Q: What does ML-r²SCAN+rVV10 give for non-crystalline As-S-Ga-Se (19 at.% S, 18 at.% Ga and 10 at.% Se, balance As) (remark: a learned potential made the glass)?
A: The average bond distance is 2.422 Å.

Q: What does ML-r2SCAN give for a-Co-Mg-Ca (32 at.% Mg and 13 at.% Ca, balance Co) (remark: a learned potential made the glass)?
A: The average bond distance is 2.928 Å.

Task: estimate the ML-r²SCAN+rVV10 result for non-crystalline SiAlLaON (20.1 at.% Si, 13.4 at.% Al, 5.9 at.% La, 43.6 at.% O and 17 at.% N) (remark: a learned potential made the glass).
Answer: average bond distance 1.931 Å

Task: estimate the ML-r2SCAN result for non-crystalline B-Y-Ga (22 at.% Y and 13 at.% Ga, balance B) (remark: a learned potential made the glass).
Answer: average bond distance 2.472 Å

Task: estimate the ML-r²SCAN+rVV10 result for non-crystalline In-Sb-Te (25 at.% Sb and 18 at.% Te, balance In) (remark: a learned potential made the glass).
Answer: average bond distance 2.906 Å

Q: What does ML-r²SCAN+rVV10 give for non-crystalline aluminum zirconium magnesium silicon oxide (Zr/(Al+Zr+Mg+Si) = 0.21, Mg/(Al+Zr+Mg+Si) = 0.19, Si/(Al+Zr+Mg+Si) = 0.14) (remark: a learned potential made the glass)?
A: The average bond distance is 1.914 Å.

Task: estimate the ML-r²SCAN+rVV10 result for non-crystalline tantalum titanium germanium aluminum oxide (Ti/(Ta+Ti+Ge+Al) = 0.29, Ge/(Ta+Ti+Ge+Al) = 0.11, Al/(Ta+Ti+Ge+Al) = 0.08) (remark: a learned potential made the glass).
Answer: average bond distance 1.919 Å

Q: What does ML-r²SCAN+rVV10 give for non-crystalline BiGeTaON (21.1 at.% Bi, 15 at.% Ge, 4.5 at.% Ta, 32.7 at.% O and 26.7 at.% N) (remark: a learned potential made the glass)?
A: The average bond distance is 2.178 Å.

Q: What does ML-r2SCAN give for a-Mo-Al-Ni (27 at.% Al and 11 at.% Ni, balance Mo) (remark: a learned potential made the glass)?
A: The average bond distance is 2.802 Å.

Task: estimate the ML-r2SCAN result for a-Co-B-Zr (17 at.% B and 13 at.% Zr, balance Co) (remark: a learned potential made the glass).
Answer: average bond distance 2.513 Å

Task: estimate the ML-r²SCAN+rVV10 result for non-crystalline AlSiON (39.4 at.% Al, 1.6 at.% Si, 51.8 at.% O and 7.1 at.% N) (remark: a learned potential made the glass).
Answer: average bond distance 1.810 Å

Task: estimate the ML-r²SCAN+rVV10 result for amorphous Ge oxynitride with 20% N (remark: a learned potential made the glass).
Answer: average bond distance 1.821 Å

Task: estimate the ML-r²SCAN+rVV10 result for amorphous Si83B17 oxynitride with 77% N (remark: a learned potential made the glass).
Answer: average bond distance 1.680 Å

Q: What does ML-r²SCAN+rVV10 give for amorphous B23Se47S30 (remark: a learned potential made the glass)?
A: The average bond distance is 2.160 Å.

Task: estimate the ML-r²SCAN+rVV10 result for non-crystalline tantalum tellurium oxide (Ta0.84Te0.16O2.42) (remark: a learned potential made the glass).
Answer: average bond distance 1.957 Å

Task: estimate the ML-r²SCAN+rVV10 result for amorphous In20Ge14As11Te55 (remark: a learned potential made the glass).
Answer: average bond distance 2.762 Å

Q: What does ML-r2SCAN give for a-Hf-Zr-Y (18 at.% Zr and 8 at.% Y, balance Hf) (remark: a learned potential made the glass)?
A: The average bond distance is 3.174 Å.

Task: estimate the ML-r²SCAN+rVV10 result for non-crystalline tantalum silicon aluminum oxide (Si/(Ta+Si+Al) = 0.26, Al/(Ta+Si+Al) = 0.07) (remark: a learned potential made the glass).
Answer: average bond distance 1.863 Å

Task: estimate the ML-r²SCAN+rVV10 result for non-crystalline aluminum strontium boron oxide (Sr/(Al+Sr+B) = 0.2, B/(Al+Sr+B) = 0.11) (remark: a learned potential made the glass).
Answer: average bond distance 2.004 Å

Task: estimate the ML-r²SCAN+rVV10 result for non-crystalline silicon zirconium tantalum oxide (Si0.8Zr0.1Ta0.1O2.05) (remark: a learned potential made the glass).
Answer: average bond distance 1.705 Å

Q: What does ML-r²SCAN+rVV10 give for non-crystalline tantalum silicon magnesium oxide (Si/(Ta+Si+Mg) = 0.46, Mg/(Ta+Si+Mg) = 0.06) (remark: a learned potential made the glass)?
A: The average bond distance is 1.819 Å.

Task: estimate the ML-r²SCAN+rVV10 result for non-crystalline Ge-Te-Se-Sn (29 at.% Te, 22 at.% Se and 16 at.% Sn, balance Ge) (remark: a learned potential made the glass).
Answer: average bond distance 2.706 Å

Q: What does ML-r²SCAN+rVV10 give for amorphous La97Sr3 oxynitride with 48% N (remark: a learned potential made the glass)?
A: The average bond distance is 2.483 Å.

Task: estimate the ML-r²SCAN+rVV10 result for non-crystalline Si-Ge-Ba (18 at.% Ge and 10 at.% Ba, balance Si) (remark: a learned potential made the glass).
Answer: average bond distance 2.631 Å